{"compound": "hexagonal MnSb(10-10) on rhombohedral AgScO2(11-20), fit 4", "method": "ML-r2SCAN+rVV10 with HSE06 band edges", "remark": "this method failed a lab check", "electron injection barrier [eV]": 1.28}